Q: What does ML-DD-RSH-CAM give for lithium on the strontium site in SrB$_{2}$S$_{4}$ (P2$_{1}$/c) (remark: further charges may be stable)?
A: The transition level above valence band (0/-1) is 0.60 eV.

Q: What does ML-HSE06 hybrid DFT give for magnesium on the scandium site in Sc$_{4}$C$_{3}$ (I$\bar{4}$3d) (remark: further charges may be stable)?
A: The transition level above valence band (0/-1) is 0.00 eV.

Task: estimate the ML-DD-RSH-CAM result for the niobium self-interstitial in NbAgH$_{11}$C$_{8}$O$_{4}$ (P$\bar{1}$) (remark: further charges may be stable).
Answer: transition level above valence band (0/-1) 4.00 eV

Task: estimate the ML-r²SCAN with HSE06 band edges result for germanium on the arsenic site in BAs (F$\bar{4}$3m) (remark: further charges may be stable).
Answer: transition level above valence band (0/-1) 0.11 eV

Q: What does ML-DD-RSH-CAM give for As vacancy in Al3Zn3InGeAs3S6 (P-1) (remark: further charges may be stable)?
A: The transition level above valence band (0/-1) is 0.99 eV.

Task: estimate the ML-DD-RSH-CAM result for F on Te's site in RuTe2 (Pnnm) (remark: further charges may be stable).
Answer: transition level above valence band (0/-1) 0.35 eV

Q: What does ML-r²SCAN with HSE06 band edges give for titanium on the niobium site in Mg$_{2}$NbIr (F$\bar{4}$3m) (remark: further charges may be stable)?
A: The transition level above valence band (0/-1) is 0.01 eV.

Task: estimate the ML-HSE06 hybrid DFT result for F on Te's site in Cu6NbVTe8 (P-42m) (remark: further charges may be stable).
Answer: transition level above valence band (0/-1) 0.81 eV

Q: What does ML-HSE06 hybrid DFT give for a vacant indium site in Y$_{3}$In$_{3}$ZrSe$_{8}$ (R$\bar{3}$m) (remark: further charges may be stable)?
A: The transition level above valence band (0/-1) is 0.00 eV.

Q: What does ML-r²SCAN with HSE06 band edges give for Ir on Nb's site in YNbO4 (C2/c) (remark: further charges may be stable)?
A: The transition level above valence band (0/-1) is 2.74 eV.

Q: What does ML-r²SCAN+rVV10 with HSE06 band edges give for carbon on the phosphorus site in Al$_{2}$SbP (P$\bar{4}$m2) (remark: further charges may be stable)?
A: The transition level above valence band (0/-1) is 0.05 eV.

Task: estimate the ML-DD-RSH-CAM result for magnesium on the gallium site in GaSi$_{3}$N$_{5}$ (P2$_{1}$/c) (remark: further charges may be stable).
Answer: transition level above valence band (0/-1) 1.62 eV

Q: What does ML-DD-RSH-CAM give for a vacant magnesium site in Mg$_{2}$Zn$_{2}$TeSe$_{3}$ (C2) (remark: further charges may be stable)?
A: The transition level above valence band (0/-1) is 1.35 eV.

Q: What does ML-HSE06 hybrid DFT give for lithium on the calcium site in CaMgSi (Pnma) (remark: further charges may be stable)?
A: The transition level above valence band (0/-1) is 0.00 eV.

Task: estimate the ML-r²SCAN with HSE06 band edges result for a germanium antisite on the beryllium site in Be$_{2}$GeS$_{4}$ (Pmn2$_{1}$) (remark: further charges may be stable).
Answer: transition level above valence band (0/-1) 2.80 eV

Task: estimate the ML-r²SCAN with HSE06 band edges result for Zn on In's site in CuZn2InSe4 (I-42m) (remark: further charges may be stable).
Answer: transition level above valence band (0/-1) 0.07 eV

Task: estimate the ML-r²SCAN with HSE06 band edges result for N on S's site in ZnP2S6 (C2/c) (remark: further charges may be stable).
Answer: transition level above valence band (0/-1) 0.60 eV

Task: estimate the ML-HSE06 hybrid DFT result for lithium on the mercury site in AgHgInTe$_{3}$ (P1) (remark: further charges may be stable).
Answer: transition level above valence band (0/-1) 0.03 eV

Q: What does ML-DD-RSH-CAM give for silicon on the arsenic site in HgGa$_{4}$As$_{4}$Se (R3m) (remark: further charges may be stable)?
A: The transition level above valence band (0/-1) is 0.05 eV.

Task: estimate the ML-HSE06 hybrid DFT result for lanthanum on the yttrium site in Y$_{2}$Si$_{2}$O$_{7}$ (P2$_{1}$/c) (remark: further charges may be stable).
Answer: transition level above valence band (0/-1) 6.26 eV

Q: What does ML-r²SCAN with HSE06 band edges give for interstitial H in Cu2Al2TeSe3 (C2) (remark: further charges may be stable)?
A: The transition level above valence band (0/-1) is 0.88 eV.

Task: estimate the ML-HSE06 hybrid DFT result for N on O's site in BaLa2PtO5 (P4/mbm) (remark: further charges may be stable).
Answer: transition level above valence band (0/-1) 1.43 eV

Q: What does ML-DD-RSH-CAM give for a vacant chlorine site in Zr$_{6}$MoCl$_{12}$ (R$\bar{3}$) (remark: further charges may be stable)?
A: The transition level above valence band (0/-1) is 1.74 eV.

Q: What does ML-HSE06 hybrid DFT give for sulfur on the phosphorus site in SrZnPF (P4/nmm) (remark: further charges may be stable)?
A: The transition level above valence band (0/-1) is 1.82 eV.

Task: estimate the ML-HSE06 hybrid DFT result for cobalt on the zinc site in ZnBe$_{3}$Te$_{4}$ (P$\bar{4}$3m) (remark: further charges may be stable).
Answer: transition level above valence band (0/-1) 1.53 eV

Task: estimate the ML-r²SCAN+rVV10 with HSE06 band edges result for a vacant tin site in kesterite Ag$_{2}$CdSnS$_{4}$ (remark: further charges may be stable).
Answer: transition level above valence band (0/-1) 1.19 eV

Q: What does ML-DD-RSH-CAM give for a vacant arsenic site in AgAsS (Pnma) (remark: further charges may be stable)?
A: The transition level above valence band (0/-1) is 0.42 eV.

Q: What does ML-HSE06 hybrid DFT give for nitrogen on the tellurium site in BaTe (Fm$\bar{3}$m) (remark: further charges may be stable)?
A: The transition level above valence band (0/-1) is 1.43 eV.

Q: What does ML-r2SCAN meta-GGA give for nickel on the aluminum site in AlN (P6$_{3}$mc) (remark: further charges may be stable)?
A: The transition level above valence band (0/-1) is 2.45 eV.

Q: What does ML-r²SCAN+rVV10 with HSE06 band edges give for Se vacancy in YAgSe2 (Cm) (remark: further charges may be stable)?
A: The transition level above valence band (0/-1) is 1.58 eV.

Task: estimate the ML-HSE06 hybrid DFT result for potassium on the barium site in BaGe$_{7}$N$_{10}$ (Pc) (remark: further charges may be stable).
Answer: transition level above valence band (0/-1) 0.69 eV

Q: What does ML-HSE06 hybrid DFT give for the hydrogen interstitial in YWN$_{3}$ (C2/c) (remark: further charges may be stable)?
A: The transition level above valence band (0/-1) is 3.01 eV.